Machine-learning estimates, not calculations

Ti(0001) on RuB2(110) (ruthenium diboride structure) | ML-r2SCAN+rVV10 (remark: this method has passed no lab check, and failed one on pairs that react) | work of separation: 5.25 J/m²
hexagonal MoP(10-10)/antifluorite Na2Te(111) | ML-r2SCAN+rVV10 (remark: this method failed a lab check: work of separation) | work of separation: 0.51 J/m²